Rough figures, taken from calculations and perturbed at random

approximate HSE06 predicts that Pd on interstitial sites with charge 0 in Si in Fd-3m (diamond-cubic) has a rate-limiting migration barrier (in all three dimensions) of 0.46 eV. approximate r2SCAN gives W_int carrying total charge +1 in SiC (3C, unpaired electrons: 1) an activation energy for migration (in all three dimensions) of 1.36 eV. approximate HSE06 predicts that a single Si atom replacing Zr next to one Sc atom in place of a host Zr atom in monoclinic ZrO2 (remark: some electrons of Sc_Zr–Si_Zr(-2) may be the host's own) has a binding energy (positive if they attract) (Sc_Zr(-1) + Si_Zr(-1) → Sc_Zr–Si_Zr(-2)) of 0.31 eV. approximate HSE06 gives N in place of one O atom paired with a H_i interstitial in polar orthorhombic HfO2 a pair binding energy at total charge +2 of 0.27 eV. approximate HSE06 predicts that Zr on Al's site next to Zr on Al's site in wurtzite AlN has a neutral binding energy of 1.05 eV. approximate HSE06 gives the C_O-Si_Hf complex in Hf0.5Zr0.5O2 in hafnia's polar orthorhombic form, with Hf and Zr in alternate (001) planes (remark: the host may rearrange around C_O(+4)) a fixed-charge binding energy for C_O(+4) + Si_Hf(0) → C_O–Si_Hf(+4) of 3.39 eV. approximate HSE06 gives a nearest-neighbor pair of a N_i interstitial and germanium replacing a gallium atom in alpha-GaN an energy released by the reaction Ge_Ga(+1) + N_i(0) → Ge_Ga–N_i(+1) of 0.35 eV. approximate HSE06 predicts that P substituting for Si beside Mg replacing a Si atom in alpha-quartz SiO2 in P3221 (remark: the host may rearrange around Mg_Si–P_Si(+1)) has a +1/0 level, VBM-referenced of 1.53 eV. approximate HSE06 gives the V_In-V_O complex in bixbyite In2O3 a binding energy (positive if they attract) (between neutral defects) of 2.71 eV.